Estimates, from a fitted model

Columns: ML-estimated fundamental gap [eV]; ML-estimated formation enthalpy [eV/at.]; ML-estimated bulk modulus K [GPa]; ML-estimated Debye temperature [K]; ML-estimated atomic volume [Å³]
NaCrMo2O8 = 2.37 -2.1 50 370 14.0
Sr3MgRu2O9 = 1.23 -2.3 132 448 12.5
Fe0.17ZrSe1.9As0.1 = 0.36 -1.4 63 246 23
K3V2Ag3Se8 = 1.23 -0.75 20.1 151 27
Ba0.9Ge0.1ClI = 4.57 -2.4 28.1 167 35
K2Na2La4Nb2O13 = 4.34 -3.1 74 365 15.7
Cu6PSe5Cl = 1.71 -0.29 64 228 19.3
BaZn3(CO3)4 = 5.35 -1.9 85 420 11.0
Zn2MoCrO7 = 2.85 -2.0 76 367 13.3
BaSb2MoO7 = 3.04 -2.1 42.0 266 16.3
CeH7Mn2Pt = 1.38 -0.38 64 335 10.0
P5GaSn3 = 1.03 -0.21 59 299 22
La3Te(BrO2)3 = 3.68 -2.8 75 279 18.8
Ba3Gd2P3AsS16 = 3.14 -1.4 35.7 239 25
CuGa0.7In0.3Te2 = 1.19 -0.35 47.5 216 28
Sm2CoAlO6 = 2.56 -3.1 197 529 10.7
LiGdZrO4 = 5.39 -3.5 116 460 12.7
InGaHg2O5 = 2.45 -1.3 123 256 13.7
GaAs0.7Bi0.3 = 0.39 -0.28 70 272 25
Bi5Te8Au = 0.21 -0.18 35.2 144 33
Cu2Zn0.11Hg0.89SnS4 = 0.95 -0.41 67 248 21
Li0.42Cu1.58ZnSnS4 (I-4) = 1.59 -0.69 64 306 20
Y2SeO2 = 3.69 -3.6 114 415 17.1
Rb3V2AsS11 = 1.67 -0.8 16.9 199 26
Cd4P0.02As1.98Br3 = 1.88 -0.61 32.5 160 28
Ge2S3 (Pnma) = 2.27 -0.43 22.2 232 23
K2InP2S6 = 2.62 -0.8 19.3 203 26
Rb3Li4Ga7O14 = 5.08 -2.3 79 425 13.2
LaDyO3 = 5.45 -3.8 145 402 15.3
C2NS2Ga0.06Cl2.94 = 2.50 0.00 8.6 173 22
Rb4CaV2S8 = 1.91 -1.4 21.5 201 28
BaCs2SnS4 = 3.35 -1.5 21.3 159 34